Machine-learning estimates, not calculations

At the ML-predicted r2SCAN+rVV10 level, hexagonal Ru$_7$B$_3$(11-20) covered by bcc W(100) shows an interface separation energy of 6.15 J/m2.
According to ML-predicted r2SCAN+rVV10, Fm-3m CdO(100) on Cmc21 K2S3(010) has an interface separation energy of 0.58 J/m2.
At the ML-predicted r2SCAN+rVV10 level, hexagonal NbB$_2$(10-11) covered by hexagonal ScTe(10-10) shows an interface separation energy of 1.24 J/m2.
At the ML-predicted r2SCAN+rVV10 level, Ce(111) on B-ended YB2(0001) (aluminium diboride structure) (remark: this method has passed no lab check, and failed one on pairs that react) shows a work of interfacial separation per unit area of 5.7 J/m2.
According to ML-predicted r2SCAN+rVV10, tetragonal CdAs$_2$(110) covered by orthorhombic BaAg$_2$(121) (remark: this method failed a lab check: work of separation) has an interface separation energy of 1.37 J/m2.
According to ML-predicted r2SCAN+rVV10, I-42m Ag2BaGeS4(001) on R-3m SrZrN2(10-14) has an interface separation energy of 0.75 J/m2.
According to ML-predicted r2SCAN+rVV10, cubic TmMg(100) covered by fcc Au(110) has an interface separation energy of 3.79 J/m2.
At the ML-predicted r2SCAN+rVV10 level, Pmmn Cu3Al(100) on Fm-3m Co2MnSi(111) shows an interface separation energy of 3.48 J/m2.
According to ML-predicted r2SCAN+rVV10, orthorhombic Ba$_2$ZnAs$_2$(010) covered by monoclinic Ag$_2$SiS$_3$(001) has an interface separation energy of 0.9 J/m2.
According to ML-predicted r2SCAN+rVV10, the Al(111)/TaC(001) interface (remark: this method has passed no lab check, and failed one on pairs that react) has a work of interfacial separation per unit area of 1.78 J/m2.
According to ML-predicted r2SCAN+rVV10, perovskite CaSnO$_3$(001) covered by cubic BaMoO$_3$(110) (remark: this method failed a lab check: work of separation) has an interface separation energy of 2.94 J/m2.
At the ML-predicted r2SCAN+rVV10 level, Cu3Au(111) on Si-ended Mo3Si(110) (A15 structure) (remark: this method has passed no lab check, and failed one on pairs that react) shows a work of interfacial separation per unit area of 2.81 J/m2.
At the ML-predicted r2SCAN+rVV10 level, the Mg(0001)/Li$_2$CO$_3$(001) interface (remark: this method failed a lab check: a work of adhesion's change between two substrates) shows a work of interfacial separation per unit area of 0.3 J/m2.
At the ML-predicted r2SCAN+rVV10 level, fcc Ni(100) covered by cubic Nb$_3$Ge(100) shows an interface separation energy of 4.08 J/m2.
At the ML-predicted r2SCAN+rVV10 level, the Os(0001)/Re-terminated ReB$_2$(0001) interface (remark: this method has passed no lab check, and failed one on pairs that react) shows a work of interfacial separation per unit area of 6.7 J/m2.
According to ML-predicted r2SCAN+rVV10, orthorhombic Ag$_3$PS$_4$(100) covered by cubic Li$_2$AgSb(100) has an interface separation energy of 1.1 J/m2.
At the ML-predicted r2SCAN+rVV10 level, trirutile Bi$_2$MgO$_6$(110) covered by monoclinic TaSe$_3$(001) (remark: this method failed a lab check: work of separation) shows an interface separation energy of 1.08 J/m2.
At the ML-predicted r2SCAN+rVV10 level, Pnma ZrPtGe(100) on P4/mmm FeNi(001) shows an interface separation energy of 3.51 J/m2.
According to ML-predicted r2SCAN+rVV10, tetragonal Ca$_2$ZnN$_2$(001) covered by cubic KZnF$_3$(100) has an interface separation energy of 1.1 J/m2.
At the ML-predicted r2SCAN+rVV10 level, cubic GaN(100) covered by C15 HfMo$_2$(110) (remark: this method failed a lab check: work of separation) shows an interface separation energy of 5.26 J/m2.
At the ML-predicted r2SCAN+rVV10 level, antifluorite Li$_2$O(111) covered by tetragonal ZnGeAs$_2$(101) shows an interface separation energy of 0.36 J/m2.
At the ML-predicted r2SCAN+rVV10 level, orthorhombic YAlO$_3$(001) covered by hexagonal CdSe(11-20) shows an interface separation energy of 0.5 J/m2.
According to ML-predicted r2SCAN+rVV10, cubic AgBr(100) covered by L12 Ni$_3$Si(110) (remark: this method failed a lab check: work of separation) has an interface separation energy of 1.63 J/m2.
At the ML-predicted r2SCAN+rVV10 level, orthorhombic PbBr$_2$(001) covered by tetragonal Mn$_2$Au(110) (remark: this method failed a lab check: work of separation) shows an interface separation energy of 0.72 J/m2.
At the ML-predicted r2SCAN+rVV10 level, fcc Rh(111) covered by hexagonal Zr$_5$Si$_3$(0001) shows an interface separation energy of 4.8 J/m2.
At the ML-predicted r2SCAN+rVV10 level, orthorhombic GeSe(100) covered by trigonal GeO$_2$(10-11) shows an interface separation energy of 1 J/m2.
At the ML-predicted r2SCAN+rVV10 level, cubic LaMg(110) covered by TaN(10-10) [P-6m2] shows an interface separation energy of 2.44 J/m2.
According to ML-predicted r2SCAN+rVV10, orthorhombic PbCl$_2$(001) covered by cubic YZn(110) (remark: this method failed a lab check: work of separation) has an interface separation energy of 1.31 J/m2.
According to ML-predicted r2SCAN+rVV10, cubic GaAs(111)B covered by cubic AgBr(111) has an interface separation energy of 0.98 J/m2.
At the ML-predicted r2SCAN+rVV10 level, monoclinic ScTaO$_4$(010) covered by fcc Cu(110) (remark: this method failed a lab check: work of separation) shows an interface separation energy of 1.03 J/m2.
According to ML-predicted r2SCAN+rVV10, cubic ZnS(110) covered by monoclinic Bi$_2$In$_4$S$_9$(001) has an interface separation energy of 0.79 J/m2.
At the ML-predicted r2SCAN+rVV10 level, PbFCl-type NdSF(001) covered by cubic Laves phase PrPt$_2$(100) (remark: this method failed a lab check: work of separation) shows an interface separation energy of 1.67 J/m2.